Machine-learning estimates, not calculations

crystal & theory & remark & interfacial work of separation [J/m²] \\
\hline
P4/nmm ZrS(001) on Pnma Cr3C(011) & ML-predicted r2SCAN+rVV10 & - & 2.86 \\
P63/mmc Co(10-10) on I4/mmm Bi2O2Se(112) & ML-predicted r2SCAN+rVV10 & this method failed a lab check: work of separation & 1.57 \\